Estimated by a model fitted to DFT

| Compound | Symmetry | System | Method | Result |
|---|---|---|---|---|
| InP | F-43m | interstitial Ni diffusion, zinc-blende, charge +2 | ML-predicted r2SCAN | migration barrier 0.95 eV |
| wurtzite GaN | - | As on Ga's site next to Ge on Ga's site | ML-predicted HSE06 | reaction energy gain for As_Ga(0) + Ge_Ga(+1) → As_Ga–Ge_Ga(+1) 0.14 eV |